Machine-learning estimates.

ErAu3Mo2 (space group Cmcm) by ML-r²SCAN -> G-modulus 49 GPa
amorphous lanthanum silicon tantalum oxide (La0.58Si0.25Ta0.17O1.795) by ML-HSE06 (remark: a learned potential made the glass) -> predicted gap with tail states 5.32 eV
Al dissolved in Pd at 600 K by ML-r²SCAN -> Gibbs free energy of grain boundary segregation -0.17 eV
calcium silver scandium selenide Ca2AgScSe4 (space group P2/m) by ML-HSE06 -> predicted E_g 1.46 eV
TaN(10-11) (P-62m)/SrF2(111) by ML-r2SCAN+rVV10 with HSE06 band edges (remark: this method failed a lab check) -> E_c − E_F at the interface 2.32 eV
Nb5Si3/AlN(0001) interface by ML-r2SCAN with HSE06 band edges (remark: this method failed a lab check) -> E_c − E_F at the interface 2.47 eV
P-3m1 SrZn2As2(0001) on Fd-3m Ca2Ta2O7(110) by ML-r2SCAN+rVV10 with HSE06 band edges -> valence-band edge of the film above that of the substrate 2.21 eV
CsNb3O8 (space group Cm), at 300 K by ML-r²SCAN -> isotopically pure κ_ph 1.95 W/m·K
BiIn0.75Lu0.25O3/SrSnO3 on SrHfO3(001) by an ML model of a dielectric-dependent hybrid + SOC (remark: this method failed a lab check) -> conduction-band edge of the second layer above that of the first layer -0.95 eV
amorphous P74W26 oxide by ML-r²SCAN (remark: a learned potential made the glass) -> static dielectric constant 7.29
crystalline W3TaC4/a-Al2O3, with 7 interfacial O atoms per nm² by ML-r²SCAN (remark: a learned potential made the glass) -> work of separation W_sep without relaxation 1.69 J m-2
Cs2Rb2PdTe2Cl2 (space group Cmmm), hydrogen interstitial by an ML model of the study of a defect (r2SCAN+rVV10, against HSE06's band edges) (remark: further charges may be stable) -> defect formation energy (DFE) with E_F at the center of the band gap, under defect-favoring growth conditions 1.78 eV
AlAs0.5625P0.4375/AlAs on GaAs0.5P0.5(110) by ML-HSE06 + SOC (remark: this method failed a lab check) -> valence-band edge of the first layer above that of the second layer -0.29 eV
Sr2SnS3F2 (space group Pnma) by ML-HSE06 -> predicted E_g 3.31 eV
Co2AlO4 (space group Fd-3m), (311) surface by ML-r²SCAN -> surface energy σ 1.92 J m-2
titanium oxide TiO2 (space group P21/c), niobium dopant on a titanium site by ML-r2SCAN with HSE06 band edges (remark: further charges may be stable) -> acceptor ionization energy (0/−1) 3.68 eV